At the ML-r²SCAN+U level, ZnFe2CuAs4O14 (space group P-1) shows a CBM effective mass of 10.3 mₑ.
According to ML-r²SCAN, Sn2AgMgLa (space group I-4m2) has a shear modulus of elasticity of 22.0 GPa.
At the ML-r²SCAN level, a dimolybdenum nitride/aluminum arsenide (001) Schottky contact shows a γ_int of 1.12 J m-2.
According to ML-r²SCAN, the NaCl-type CsI(100) surface has a surface energy of 0.08 J m-2.
According to ML-r²SCAN with HSE06 band edges, Sr on Na's site in NaGaS2 (space group I-42d) (remark: further charges may be stable) has a charge-state transition level (+1/0) referenced to the VBM of 3.52 eV.
At the ML-r²SCAN level, LiNa3AsP3O12 (space group P1) shows a static relative permittivity of 7.4.
At the ML-r²SCAN+rVV10 level, a neutral vacant selenium site (VSe) in ZrMgAs2Se6 (space group Pmc21) (Se-rich conditions) shows a formation energy of 1.46 eV.
According to ML-r²SCAN with HSE06 band edges, an iron atom occupying a tantalum lattice site (FeTa) in Ta2Sr4Se9 (space group P63/m) (remark: further charges may be stable) has a charge-state transition level (0/-1) referenced to the VBM of 0.74 eV.
According to ML-HSE, an antimony interstitial (Sb_i) in In4Al4Sb5As2P (space group P-1) (remark: further charges may be stable) has a charge-state transition level (+1/0) referenced to the VBM of 0.48 eV.
At the ML-r²SCAN level, CuNaAsO4 (space group P63) shows a shear modulus of elasticity of 27.6 GPa.
According to ML-r²SCAN+rVV10 with HSE06 band edges, monolayer GeSe on Bi(0001) (remark: this method failed a lab check) has a Schottky barrier to the conduction band of 0.96 eV.
According to ML-r²SCAN+rVV10 with HSE06 band edges, the zirconium silicon selenide/1L-ZrS2 contact (remark: this method failed a lab check) has a Schottky barrier to the conduction band of 0.28 eV.